These calculated values have been blurred a little, so none is exact.

Property: (+2/+1) level relative to the valence band maximum; system: a complex of hafnium substituting for zirconium and gallium substituting for zirconium in monoclinic zirconia (remark: the host may rearrange around Ga_Zr–Hf_Zr(+1); the host may rearrange around Ga_Zr–Hf_Zr(+2)); approximate PBE0 value: about 0.57 eV.
Within approximate r2SCAN+rVV10, the ideal work of separation for KLaO₂ (101̄4) [R3̄m] on a HfSe₃ (001) [P2₁/m] substrate comes to about 0.56 J m⁻².
For the complex binding energy for neutral defects (> 0 is attractive) for a complex of hydrogen at an interstitial site and sulfur substituting for oxygen in monoclinic gallium oxide, the approximate HSE value is about -0.02 eV.
The approximate HSE number for the complex binding energy for Ca_{Ga}× + Zn_{Ga}× -> (Ca_{Ga}-Zn_{Ga})× (> 0 is attractive) of a complex of zinc substituting for gallium and calcium substituting for gallium in monoclinic gallium oxide is about 0.75 eV.
Approximate r²SCAN | interstitial hafnium diffusion in hexagonal lanthanum oxide (doubly positive, unpaired electrons: 2) (remark: The lowest form's or the saddle's largest moves, in the smaller cell and then in HSE06, add up to over 0.8 Å, so HSE06's value is less sure) | migration energy for two-dimensional diffusion in the (0 0 1) plane | 2.22 eV
For an oxygen vacancy defect in HfSiO₄ (hafnium silicate) (I4₁/amd), the metastable (0/-1) level relative to the valence band maximum at the approximate PBE0 level of theory is 6.39 eV.
The approximate r²SCAN energy at the Ga site in the second atomic layer of Al₀.₂₅Ga₀.₇₅N relative to the main interface site for In substituting for Al or Ga at the Al₀.₂₅Ga₀.₇₅N/GaN(0001) interface (areal density 2.85 × 10¹⁴ cm⁻²) is about 0.05 eV.
In approximate r²SCAN, the (0/-1) level relative to the valence band maximum associated with a complex of phosphorus on a lattice site and carbon on a lattice site in silicon-I is about 0.37 eV.
For a complex of silicon substituting for gallium and indium substituting for gallium in β-gallium oxide (C2/m), approximate HSE gives the complex binding energy for neutral defects (> 0 is attractive) as 0.22 eV.
If you need the migration energy for two-dimensional diffusion in the (0 0 1) plane for interstitial tin diffusion in hexagonal lanthanum oxide (net charge +4), approximate HSE gives 1.3 eV.
Our approximate r²SCAN estimate of the substitutional impurity energy in the bulk of the silicon, referenced to the principal interfacial site for Be in place of Ge or Si at the interface of Si0.5Ge0.5 on Si(111) (1.95×10¹⁴ per cm²) (remark: the alloy is an ordered stand-in) is 0.5 eV.
The approximate r²SCAN result for the strongest segregation energy of Pd alloyed with Zr (T = 850 K) is -0.48 eV.
Approximate r²SCAN upper limit on E_mig for 3D diffusion for interstitial helium diffusion in ordered ferroelectric Hf₀.₅Zr₀.₅O₂ (net charge 0): about 2.18 eV.
In approximate r²SCAN, the lowest calculated energy vs. the NN pair (charge 0, separation 3.21 Å) associated with B on Si's site next to O on N's site in Si2N2O (Cmc21) is about 1.51 eV.
